Rough figures, taken from calculations and perturbed at random.

The value we adopt for the approximate HSE06 (VASP, unrelaxed) electron Schottky barrier shift Δφ_Bn of Sb for Si in plane 4 (site 3, with 4 Si as neighbours) at a contact of amorphous Ni0.50Si0.50 on Si, sample 4 is about -1.3 eV.
The predicted electron Schottky barrier shift Δφ_Bn for the Sn dopant occupying Si site 2 in layer 3 of an amorphous Ti0.33(Si,Ge)0.67 contact to Si0.5Ge0.5 (1 Ge and 3 Si nearest neighbors, sample 4), using approximate r2SCAN (VASP, relaxed, k points: 4, spin orbit: False), is 0.11 eV.
Within approximate HSE06 + spin-orbit coupling, the electron Schottky barrier shift Δφ_Bn for Sb_Si at the a-Ti0.33(Si,Ge)0.67/Si0.5Ge0.5 contact (sample 4, plane 2, site 3, neighbors: 1 Ti, 3 Ge, 1 Si) comes to about -0.23 eV.
The approximate r2SCAN (VASP, relaxed) prediction for the electron Schottky barrier shift Δφ_Bn of B substituting for Si in atomic plane 3 of the interface between amorphous Ti0.62(Si,Ge)0.38 and Si0.5Ge0.5 (site 1, 4 Si nearest neighbours, sample 3) is 0.3 eV.
The approximate r2SCAN (Ansatz, unrelaxed, k points: 4) result for the electron Schottky barrier shift Δφ_Bn of Ga for Ge in the film (site 6, with 3 Ti, 1 Ge and 2 Si as neighbours) at a contact of amorphous Ti0.33(Si,Ge)0.67 on Si0.5Ge0.5, sample 3 is 0.2 eV.
